Au16Se3 (R-3m), (11-20) surface / ML-r2SCAN+rVV10 / work function: 5.16 eV
RuO2(110)/ML WSe2 junction / ML-r2SCAN+rVV10 / unrelaxed work of separation: 0.42 J/m²
RhSbAs (P2_1/c), C replacing As (C(As)) / ML-r2SCAN with HSE06 band edges (remark: further charges may be stable) / transition level above valence band (0/-1): 0.03 eV
amorphous Al87Si4Sc5Sm4 oxide / ML-DFT (r2SCAN) (remark: a learned potential made the glass) / formation energy: -3.15 eV/atom
NaSr4Y3N6 (Im-3m) / ML-DFT (r2SCAN) / electronic permittivity: 7.08
La2PoH2S (P-6m2), at 300 K / ML-DFT (r2SCAN) / isotopically pure lattice thermal conductivity: 7.0 W/(m K)
CsRb4CuP2 (P6_3/mmc) / ML-DFT (r2SCAN) / electronic permittivity by r2SCAN: 5.65
AlAs1−xSbx (x = 0.3125)/CdSe1−xTex (x = 0.125) heterojunction (substrate: InP(001)) / ML-HSE06 + SOC (remark: this method failed a lab check) / electron barrier from the first layer into the second: -0.92 eV